Within ML-DFT-HSE06, a N(Se) center in CaTeSe2 (Pm) (remark: further charges may be stable) is found to have an E(0/−) - E_VBM of 0.00 eV.

Within ML-r²SCAN+rVV10, BeBa2O3(001) (C2/c) is found to have a valence band maximum below the vacuum level of 3.89 eV.